{"compound": "hexagonal Ti₁₄Fe₃Si₇O₄₇", "space_group": "P6₃/mmc", "method": "ML-r2SCAN", "E_form [eV per atom]": -2.98}